Y0.92Pd0.08 intermetallic's room-temperature ML-estimated elastic constant C11 is 69 GPa.